Wherever a method is named below, the value is a machine-learned estimate of what it would give, not a calculation or measurement. Some random noise has been added.

As for a pair of adjacent defects in Si2N2O (Cmc21) comprising As substituting for Si and vanadium at an interstitial site, the neutral-pair binding energy (positive when the pair is more stable than its separate neutral parts) with estimated HSE06 comes out at about 3.7 eV.
Within estimated HSE06, the binding energy (energy released when two neutral defects form a neutral pair) for substitutional vanadium on the Ga site and Li at an interstitial site in adjacent positions in the crystalline InGaZnO4, with Ga and Zn ordered in rows lattice comes to 0.3 eV.
The estimated HSE06 result for the defect-defect binding energy of one Li atom in an interstitial position captured by a vacancy on the O sublattice in SnO2 (remark: all defects neutral) is about 0.77 eV.
The pair stabilization energy (energy saved by combining two neutral defects into a neutral complex) obtained with estimated HSE06 for Y occupying one Mo site paired with a single In atom replacing Mo at nearest-neighbour distance in monolayer MoS2 is 1.2 eV.
Density functional theory with estimated HSE06 puts the binding energy (separated minus paired, all defects neutral) for a single Re atom replacing Ga and C on the N sublattice in adjacent positions in the GaN lattice at 2.1 eV.
At the estimated HSE06 level, the pairing energy (isolated neutral defects minus neutral pair, positive if bound) for a defect pair in quartz-type GeO2 with Te at a site normally held by O next to the Ta_Ge substitutional defect is -0.8 eV.
Within the estimated HSE06 approximation, the binding energy (separated minus paired, all defects neutral) for an extra F atom between lattice sites and C on the Al sublattice on neighbouring sites in LaAlO3 (R-3c) takes the value 4.8 eV.
Within the estimated HSE06 approximation, the pair binding energy (energy of the isolated neutral defects minus that of the neutral pair) for a defect pair in tetragonal SrTiO3 with a single C atom replacing O next to a single Mo atom replacing Ti takes the value 2.29 eV.
Estimated HSE06 puts the defect-defect binding energy for the 1NN complex of one Se atom in place of a host O atom with the H interstitial in HfO2 (P21/c) (remark: all defects neutral) at about -0.22 eV.
Estimated HSE06 predicts the binding energy (drop in energy from two distant neutral defects to one neutral pair) for the Ba-on-Ga substitution adjacent to one Mo atom in place of a host Ga atom in InGaAs2 (P-4m2) to be about 0.8 eV.
